{"compound": "Ba6SrNi2O9", "space_group": "I4mm", "method": "ML-r2SCAN+U", "density ρ [g/cm³]": 5.95}
{"compound": "VRuI3O12", "space_group": "Cmmm", "method": "ML-r2SCAN+rVV10", "density ρ [g/cm³]": 5.31}
{"compound": "TiV2Ni", "space_group": "P42/mmc", "method": "ML-DFT (r2SCAN)", "density ρ [g/cm³]": 6.61}
{"compound": "Sm2Mo3W2O18", "space_group": "P21", "method": "ML-r2SCAN+U+rVV10", "density ρ [g/cm³]": 5.07}
{"compound": "Sc2Mn6Be51Ga3", "space_group": "P-1", "method": "ML-DFT (r2SCAN)", "density ρ [g/cm³]": 3.19}
{"compound": "MgTa2Pt9", "space_group": "P4/mmm", "method": "ML-DFT (r2SCAN)", "density ρ [g/cm³]": 19.1}
{"compound": "SbWO4", "space_group": "Cmcm", "method": "ML-r2SCAN+U", "density ρ [g/cm³]": 7.57}
{"compound": "CsY(NH2)4", "space_group": "Cc", "method": "ML-DFT (r2SCAN)", "density ρ [g/cm³]": 2.60}